crystal, symmetry, theory, strongest IR peak position [cm⁻¹]
Na2Li2InF7, P21/c, ML-r2SCAN, 434
SrGeSi3O9, P-6c2, ML-r2SCAN, 917
LuScO3, P63/mmc, ML-r²SCAN and HSE06, 290
GdYHfO5, Imm2, ML-PBEsol, 345
Bi2O7Y2, Cm, ML-r2SCAN, 332
Cs3AcCr2H2O9, C2/c, ML-r2SCAN, 2215
NRbSn, P6_3mc, ML-r²SCAN+rVV10 and r²SCAN, 451
Y3Fe4Mo2AsO17, Pnma, ML-r²SCAN+U and HSE06, 601
MnSbSe2Br, C2/m, ML-r²SCAN+rVV10 and PBEsol+U, 112
CdSb-type zinc monoarsenide, -, ML-r2SCAN, 174
F8SiV, Pmna, ML-r²SCAN+U and HSE06, 708
Cu2SSiTe3Zn, Cm, ML-r²SCAN+rVV10 and r²SCAN, 406
La2O2Se, P-3m1, ML-r²SCAN+rVV10 and r²SCAN, 296
F12PdSb2, P-1, ML-r²SCAN+rVV10 and r²SCAN, 541
Sr2SiO4, I4/mmm, ML-r2SCAN, 346
O8P2Zn3, P-4n2, ML-r2SCAN, 1042